## amorphous Y$_{2}$O$_{3}$-SiO$_{2}$-Sc$_{2}$O$_{3}$ (31.9 mol% Y$_{2}$O$_{3}$ and 13 mol% Sc$_{2}$O$_{3}$, balance SiO$_{2}$)
an ML model of a learned potential results
density: 3.97 g/cm3

## amorphous As45Te33Se22
an ML model of a learned potential results
density: 4.91 g/cm3

## amorphous Te22S78
an ML model of a learned potential results
density: 3.10 g/cm3

## amorphous Al$_{2}$O$_{3}$-MgO-La$_{2}$O$_{3}$-SiO$_{2}$ (30.6 mol% MgO, 8.1 mol% SiO$_{2}$ and 4.8 mol% La$_{2}$O$_{3}$, balance Al$_{2}$O$_{3}$)
an ML model of a learned potential results
density: 3.16 g/cm3

## amorphous La$_{0.62}$Si$_{0.38}$O$_{1.31}$N$_{0.25}$
an ML model of a learned potential results
density: 5.19 g/cm3

## amorphous Si14Se62Te24
an ML model of a learned potential results
density: 4.18 g/cm3

## amorphous S$_{56}$As$_{27}$Se$_{11}$Ga$_{6}$
an ML model of a learned potential results
density: 3.13 g/cm3

## amorphous Si17Sb5Te78
an ML model of a learned potential results
density: 5.04 g/cm3